# ML estimates for known or invented materials (not calculations)

When P4/mmm NbIr(101) on P-3m1 TiS2(0001) is calculated with ML-r2SCAN+rVV10 (remark: this method failed a lab check), the work per unit area to separate the interface into two free surfaces is 2.09 J/m2.

When SrGe2O5 (space group Pbam) is calculated with ML-DFT (r2SCAN), the average electron effective mass is 0.33 m_e.

We ran ML-hybrid DFT (HSE06) on ScMgZnCo (space group P4/nmm) and found that its predicted energy band gap is 0.00 eV.

We ran ML-r2SCAN+rVV10 with HSE06 band edges on ML SnO in contact with Mo(111) (remark: this method failed a lab check) and found that its electron barrier height is 1.82 eV.

When YSc(PO₄)₂ (space group I4̄m2) is calculated with ML-DFT (r2SCAN), the rigidity modulus is 77 GPa.

When a neutral Si vacancy in ZrSi (space group Cmcm) (Si-rich) is calculated with ML-DFT (r2SCAN), the formation energy E_f is 2.80 eV.

We ran ML-r2SCAN+U on Mg₃₂BeV₇O₄₀ (space group P4/m) and found that its average electron effective mass is 0.40 m_e.

We ran ML-DFT (r2SCAN) on the (101̄2) surface of Mg₄TaMnN₄ (space group P6₃/mmc) and found that its surface formation energy is 1.45 J/m2.